Estimated by a model fitted to DFT

Crystal	Method	Remark	Result
Lu(101̄0) [P6₃/mmc] on MgTe(101̄0) [P6₃mc]	surrogate r2SCAN+rVV10	this method failed a lab check: work of separation	work per unit area to separate the interface into two free surfaces 1.3 J m-2
ZrTe(101̄0) [P6̄m2] on ZnTe(110) [F4̄3m]	surrogate r2SCAN+rVV10	this method failed a lab check: work of separation	work per unit area to separate the interface into two free surfaces 0.2 J m-2
Pnnm FeAs2(010) on Pm-3m RbGeI3(110)	surrogate r2SCAN+rVV10	-	work per unit area to separate the interface into two free surfaces 0.5 J m-2
CoAl(100) [Pm3̄m] on HoHg(110) [Pm3̄m]	surrogate r2SCAN+rVV10	-	work per unit area to separate the interface into two free surfaces 3.6 J m-2
YSi₂(001) [I4₁/amd] on K₂HgO₂(001) [I4/mmm]	surrogate r2SCAN+rVV10	this method failed a lab check: work of separation	work per unit area to separate the interface into two free surfaces 1.4 J m-2
Al(100) [Fm3̄m] on NiS(101̄1) [R3m]	surrogate r2SCAN+rVV10	-	work per unit area to separate the interface into two free surfaces 2 J m-2
Fm-3m BaTe(100) on P213 FeSi(100)	surrogate r2SCAN+rVV10	-	work per unit area to separate the interface into two free surfaces 1 J m-2
Y₄C₅(010) [Pbam] on BeS(110) [F4̄3m]	surrogate r2SCAN+rVV10	this method failed a lab check: work of separation	work per unit area to separate the interface into two free surfaces 1.4 J m-2
TiO₂(101) [P4₂/mnm] on SiS₂(100) [Ibam]	surrogate r2SCAN+rVV10	-	work per unit area to separate the interface into two free surfaces 0.2 J m-2
CuAlO₂(011̄2) [R3̄m] on CaMg₂As₂(0001) [P3̄m1]	surrogate r2SCAN+rVV10	-	work per unit area to separate the interface into two free surfaces 0.7 J m-2
Ba₅Nb₄O₁₅(0001) [P3̄m1] on ZnTiO₃(0001) [R3̄]	surrogate r2SCAN+rVV10	-	work per unit area to separate the interface into two free surfaces 1.3 J m-2
Cu₆Sn₅(001) [C2/c] on FeP₂(101) [Pnnm]	surrogate r2SCAN+rVV10	this method failed a lab check: work of separation	work per unit area to separate the interface into two free surfaces 2 J m-2
IrGe₄(101̄0) [P3₁21] on Sc₅Ge₃(101̄1) [P6₃/mcm]	surrogate r2SCAN+rVV10	-	work per unit area to separate the interface into two free surfaces 2.4 J m-2
YSi₂(001) [I4₁/amd] on FeAl₃Si₂(001) [Pbcn]	surrogate r2SCAN+rVV10	-	work per unit area to separate the interface into two free surfaces 2.4 J m-2
Rb₂HgO₂(101) [I4/mmm] on SrCaGe(001) [Pnma]	surrogate r2SCAN+rVV10	-	work per unit area to separate the interface into two free surfaces 0.8 J m-2
Fd-3m Bi2Ru2O7(111) on R-3m Bi2GeTe4(0001)	surrogate r2SCAN+rVV10	this method failed a lab check: work of separation	work per unit area to separate the interface into two free surfaces 0.6 J m-2
Sr₂GeSe₄(010) [Ama2] on CsCuO(100) [Cmcm]	surrogate r2SCAN+rVV10	-	work per unit area to separate the interface into two free surfaces 0.7 J m-2
HoTe(100) [Fm3̄m] on PrOCl(001) [P4/nmm]	surrogate r2SCAN+rVV10	this method failed a lab check: work of separation	work per unit area to separate the interface into two free surfaces 0.3 J m-2
PaAs₂(001) [P4/nmm] on TaIr₃(111) [Pm3̄m]	surrogate r2SCAN+rVV10	-	work per unit area to separate the interface into two free surfaces 3 J m-2
GeSb₂Te₄(0001) [R3̄m] on CeO₂(110) [Fm3̄m]	surrogate r2SCAN+rVV10	-	work per unit area to separate the interface into two free surfaces 0.4 J m-2
Ga₂AsP(100) [P4̄m2] [zincblende (110)] on LaSF(001) [P4/nmm]	surrogate r2SCAN+rVV10	-	work per unit area to separate the interface into two free surfaces 0.5 J m-2
GaAs(110) [F4̄3m] on MgSiAs₂(001) [I4̄2d]	surrogate r2SCAN+rVV10	-	work per unit area to separate the interface into two free surfaces 1.2 J m-2
PrH₂(110) [Fm3̄m] on PtSn(101̄1) [P6₃/mmc]	surrogate r2SCAN+rVV10	-	work per unit area to separate the interface into two free surfaces 2.3 J m-2
P21/m HfTe3(001) on F-43m AlAs(110)	surrogate r2SCAN+rVV10	this method failed a lab check: work of separation	work per unit area to separate the interface into two free surfaces 0.4 J m-2
Fm-3m ScAs(100) on P-4m2 InGaSb2(001) [zincblende (100)]	surrogate r2SCAN+rVV10	this method failed a lab check: work of separation	work per unit area to separate the interface into two free surfaces 0.7 J m-2
I-42m Cu2CdSnS4(001) on P42/nmc ZrO2(001)	surrogate r2SCAN+rVV10	-	work per unit area to separate the interface into two free surfaces 0.4 J m-2
Ti₄O₅(001) [I4/m] on CuNbO₃(110) [C2/m]	surrogate r2SCAN+rVV10	this method failed a lab check: work of separation	work per unit area to separate the interface into two free surfaces 1.8 J m-2
TiSe(101̄0) [P6₃/mmc] on Nb₃Se₄(112̄0) [P6₃/m]	surrogate r2SCAN+rVV10	-	work per unit area to separate the interface into two free surfaces 0.5 J m-2
P63/mmc C(0001) on Fm-3m ScSe(100)	surrogate r2SCAN+rVV10	-	work per unit area to separate the interface into two free surfaces 0.3 J m-2
Pmc21 ScAlN2(100) [wurtzite (11-20)] on Pna21 ZnCl2(110)	surrogate r2SCAN+rVV10	-	work per unit area to separate the interface into two free surfaces 1.3 J m-2
film of Sr(001) on Ti-terminated Ti₂GaC(0001)	surrogate r2SCAN+rVV10	this method has passed no lab check, and failed one on pairs that react	reversible work per unit area to separate the interface into two free surfaces 1.7 J m-2
Mg(0001) on Zr-ended SrZrO3(010) (orthorhombic perovskite structure)	surrogate r2SCAN+rVV10	this method failed a lab check: a work of adhesion's change between two substrates	reversible work per unit area to separate the interface into two free surfaces 0.9 J m-2